Estimated by a model fitted to DFT

4H-SiC, Cl_C-Zn_Si complex
functional: ML-predicted HSE06
binding energy (positive if they attract) (Cl_C(+1) + Zn_Si(-2) → Cl_C–Zn_Si(-1)): 2.58 eV

rhombohedral YOF, diffusing Hf interstitials [+4]
functional: estimated HSE06
kinetic barrier to long-range diffusion: 2.12 eV

litharge-type SnO, Fe substituting for Sn next to a Zr atom occupying a Sn site
functional: surrogate HSE06
binding energy (positive if they attract) (between neutral defects): 0.12 eV

TiO2 (P42/mnm), migration of interstitial Pd, rutile, charge 0
functional: ML-predicted r2SCAN
energy barrier for diffusion (excluding formation): 0.76 eV